Surrogate-model predictions for materials that may not exist

| crystal | space group | case | theory | remark | result |
|---|---|---|---|---|---|
| BiO₁₁Sr₂V₃ | P1̄ | substitutional Mn impurity at the Bi site (Mn_Bi), in the growth that favours it most | ML-r2SCAN with HSE06 band edges | further charges may be stable | midgap formation energy 0.65 eV |
| molybdenum ditelluride monolayer in contact with titanium(101̄1) | - | - | ML-r2SCAN+rVV10 | - | unrelaxed separation energy per unit area 1.78 J m-2 |
| CuNiS₃Sb | P2₁2₁2₁ | substitutional N impurity at the Sb site (NSb) | ML-HSE | further charges may be stable | ε(+/0) − E_v 0.24 eV |
| Ba₆O₂Rh | C2/m | - | ML-r2SCAN+rVV10 | - | predicted band gap E_g 0.00 eV |
| gallium nitride (101̄0)/Nb₃Pb interface | - | - | ML-r2SCAN with HSE06 band edges | this method failed a lab check | n-type Schottky barrier 0.92 eV |
| tungsten diselenide monolayer in contact with copper(110) | - | - | ML-r2SCAN+rVV10 with HSE06 band edges | this method failed a lab check | n-type Schottky barrier 0.63 eV |
| AgAlMg₂S₄ | I4̄2m | Al_Mg + Mg_Al antisite pair, charge: 0 | ML-r²SCAN | - | antisite pair formation energy (nearby sites) 0.53 eV |
| indium phosphide (100) with a lithium sulfide (110) overlayer, lattice match 2 | - | - | ML-r2SCAN+rVV10 with HSE06 band edges | - | band offset VBM(Li₂S) − VBM(InP) -1.48 eV |
| Li2Ta2O3F6 | P3121 | - | ML-HSE | - | optical dielectric constant 2.64 |
| CdIn₂Se₄ | R3̄m | - | ML-r2SCAN and r2SCAN+rVV10 | - | static k value 11.8 |
| Fe13Ag2Rh5 | I4/mmm | (102) surface | ML-r²SCAN | - | E_surf 2.19 J m-2 |
| Bi₁₂GaN₅Y₁₃ | R3̄ | - | ML-GGA-PBEsol | - | bulk elastic modulus 57 GPa |
| c-BN(001)/NbRh interface | - | - | ML-r2SCAN with HSE06 band edges | this method failed a lab check | n-type Schottky barrier 3.37 eV |
| (101̄)-oriented CuIr₂Mg₈ surface | C2/m | - | ML-r²SCAN | - | electron work function 3.45 eV |
| AcGa4N5 | P21 | Al on Ac's site, in the growth that favours it most | ML-r2SCAN with HSE06 band edges | further charges may be stable | midgap formation energy 2.13 eV |
| KSiTaTe₅ | P2₁/c | - | ML-r²SCAN | - | isotropic average of the lattice thermal conductivity tensor at 300 K without isotopic disorder (phonon Boltzmann equation, r2SCAN meta-GGA) 0.56 W/mK |